Estimated by a model fitted to DFT

We ran estimated r2SCAN on C-site As with an adjacent C vacancy in charge state +1 in 4H-SiC and found that its migration enthalpy is 5.13 eV.